- amorphous Al69Ni26La5 oxide: ML-r²SCAN+rVV10 (remark: a learned potential made the glass) dens. 3.9 g/cm³
- Tl2TeS2 (No. 36): ML-r²SCAN+rVV10 me* 0.4 m₀
- Si0.9375Ge0.0625/AlAs on Si0.25Ge0.75(110): ML-HSE06 + spin-orbit coupling (remark: this method failed a lab check) barrier height for electrons going from Si0.9375Ge0.0625 to AlAs 0.3 eV
- manganese indium zirconium sulfide MnIn2Zr2S6 (No. 57): ML-r²SCAN me* 1.0 m₀
- bismuth palladium selenide BiPdSe (No. 216), (110) facet: ML-r²SCAN+rVV10 work function Φ 4.7 eV
- CaIn4Ge4 (I4/mmm), (210) surface: ML-r²SCAN surface energy γ 0.4 J/m^2
- PtP2 (platinum diphosphide) (No. 205), (110) facet, from the bulk band edges: ML-r²SCAN valence band maximum below the vacuum level 5.4 eV
- Ta11P2C9 (No. 160): ML-r²SCAN compression modulus 300 GPa
- La-Pd-Zn-In compound La2Pd3Zn4In (No. 115): ML-r²SCAN G-modulus 15 GPa
- chromium manganese telluride CrMnTe (No. 63): ML-r²SCAN+rVV10 compression modulus 31 GPa
- barium yttrium gold germanide BaYAu2Ge2 (No. 164): ML-r²SCAN compression modulus 72 GPa
- strontium niobium phosphide Sr2NbP3 (No. 15), substitutional C on the P site (CP), under the most favorable growth conditions for the defect: ML-r²SCAN with HSE06 band edges (remark: further charges may be stable) E_form (EF at midgap) 2.1 eV